# Neural-network predictions for materials that may not exist (not first-principles results)

Compound, Theory, Remark, Electron tunneling barrier [eV]
1L-MoS2/a-Hf2Y2O7 interface, ML-r2SCAN with hybrid band edges, a learned potential made the glass; this method failed a lab check, 3.11